formula	symmetry	functional	elastic stiffness constant C12 [GPa]
TaSiAs2W4	Pnn2, No. 34	ML-r2SCAN	154
Rh6Pd10Zn3Hf3Ba2	P4/mmm, No. 123	ML-r2SCAN	101
Ga2Pd9Te	P4/mmm, No. 123	ML-r2SCAN	149
BaZrSe2S	Pnma	ML-r2SCAN+rVV10	34
Ni3Al2Ca3N4	Cmmm, No. 65	ML-r2SCAN	74
Pd4PtGe3	Pmm2	ML-r2SCAN	141
W4PrSi2	Cmmm, No. 65	ML-r2SCAN	126
ZnCaGeO4	Imma, No. 74	ML-r2SCAN	81